Properties predicted by machine learning for real and hypothetical materials (not calculations):

| compound | method | remark | shift in threshold voltage [V] |
|---|---|---|---|
| amorphous SiO2/HfO2 with an oxide layer of 50% Be and 50% V, at 10.9×10¹⁴ cations/cm² | ML-r2SCAN | a learned potential made the glass; this method failed a lab check; the HfO2 is largely crystalline | -0.007 |
| a-SiO₂/a-HfO₂ (oxide layer: 50% Ho + 50% W, 3.6×10¹⁴ cations/cm²) | ML-r2SCAN | a learned potential made the glass; this method failed a lab check; the HfO2 is largely crystalline | -0.187 |
| SiO₂/HfO₂ (amorphous, oxide dipole layer with Cs/Sr = 50/50) | ML-r2SCAN | a learned potential made the glass; this method failed a lab check; the HfO2 is largely crystalline | -1.793 |
| SiO₂/HfO₂ (amorphous, oxide dipole layer with Be/Mo = 50/50) | ML-r2SCAN | a learned potential made the glass; this method failed a lab check; the HfO2 is largely crystalline | -0.020 |
| SiO₂/HfO₂ (amorphous, oxide dipole layer with Tc/Nb = 75/25) | ML-r2SCAN | a learned potential made the glass; this method failed a lab check; the HfO2 is largely crystalline | -0.192 |
| amorphous SiO2/HfO2 with an oxide layer of 75% Al and 25% Mo | ML-r2SCAN | a learned potential made the glass; this method failed a lab check; the HfO2 is largely crystalline | 0.130 |
| SiO₂/HfO₂ (amorphous, oxide dipole layer with W/Ge = 75/25) | ML-r2SCAN | a learned potential made the glass; this method failed a lab check; the HfO2 is largely crystalline | -0.193 |
| SiO₂/HfO₂ (amorphous, oxide dipole layer with W/Tm = 50/50) | ML-r2SCAN | a learned potential made the glass; this method failed a lab check; the HfO2 is largely crystalline | -0.103 |